# Predictions of a model fitted to DFT for materials that may not exist

At the ML-r2SCAN+rVV10 level, Si₁₀H₁₄SN₂NaO₈ in C2/c, #15 shows a m*_DOS (electrons) of 3 m0. According to ML-r2SCAN+U, BaMnO2 in Pnma has a m*_DOS (electrons) of 0.7 m0. At the ML-DFT-r2SCAN level, BaCaPtO₃ in C2/m, #12 shows a m*_DOS (electrons) of 1.5 m0. At the ML-r2SCAN+rVV10 level, C₃₂H₂₈SrO₁₄TiS₄ in C2/c, #15 shows a m*_DOS (electrons) of 12 m0.